Source of all values: a machine-learned model estimating the named method's output, not calculations or measurements. Some random noise has been added.

For the first-neighbour pair formed by an interstitial C atom and the Au_i defect in bulk 2H-MoS2, the binding energy (cost of moving the two defects far apart, all species neutral) at the surrogate HSE06 level of theory is about -0.2 eV.
Applied to S at an interstitial site as a nearest neighbour of an extra Pt atom between lattice sites in SiGe, surrogate HSE06 gives the binding energy (cost of moving the two defects far apart, all species neutral) as about 0.81 eV.
Method: surrogate r2SCAN+rVV10; property: relaxed adhesion energy (work per area to split the interface, minimized over which surface keeps the impurity); structure: Ni(001) bonded to Pd-ended delafossite-type PdCoO2(0001) with 2.1 atoms/nm² of H in between (remark: this method has passed no lab check, and failed one on pairs that react); value: about 4.98 J/m2.
The table lists the surrogate r2SCAN interfacial work of separation for Au(001) bonded to TaB(101) (CrB structure) with Cl at 1 monolayer coverage in between (remark: not checked against measurements) as 0.3 J/m2.
Surrogate r2SCAN predicts the segregation energy (final minus initial energy as the dopant leaves the semiconductor interior for the best interface site) for a single Bi atom replacing Si at the junction of amorphous TaYO4 and Si(001) (remark: an idealized interface; a learned potential made the glass) to be -0.5 eV.
Result for Te occupying one O site directly beside the As-on-O substitution in SnO2, surrogate HSE06 level, defect binding energy (pair and separate parts all uncharged, positive means bound): 1.4 eV.
Going by surrogate r2SCAN, the work of separation (relaxed, with the impurity staying on whichever surface gives the lower energy) for the Ru(0001)/HfO2(-111) (baddeleyite structure) boundary decorated with S at a dose of 9.2e14 cm^-2 (remark: not checked against measurements) should be about 0.2 J/m².
For the interface between Ir(111) and RuO2(101) (rutile structure) containing 3.1 H atoms per square nanometre (remark: not checked against measurements), surrogate r2SCAN gives the work of separation as 1.6 J/m².
For a single Mo interstitial at the junction of Hf5Ga3 (relaxed from COD 1523286) and Si(001) (remark: an idealized interface), the interfacial dopant segregation energy at the surrogate r2SCAN level of theory is about -3.33 eV.
What does surrogate HSE06 give for the binding energy (drop in energy from two distant neutral defects to one neutral pair) of a single Mn interstitial next to B substituting for Ge in germanium? about 1.9 eV.
Surrogate HSE06 predicts the pairing energy (isolated neutral defects minus neutral pair, positive if bound) for one Cu atom in an interstitial position directly beside substitutional Se in Ge to be 0.5 eV.
For a single C interstitial placed at the Pd (fcc)-on-Ge(001) interface (remark: an idealized interface), the interface segregation energy (referenced to the dopant inside the semiconductor, negative if the best interface site attracts it) expected from surrogate r2SCAN is -2.05 eV.
The surrogate HSE06 prediction for the defect-defect binding energy of Si with an interstitial Nb atom sitting right next to La substituting for Si (remark: all defects neutral) is 2.5 eV.
The surrogate HSE06 result for the neutral complex binding energy of the 1NN complex of Na at an interstitial site with substitutional Ge on the Al site in zinc-blende AlAs is 0.23 eV.
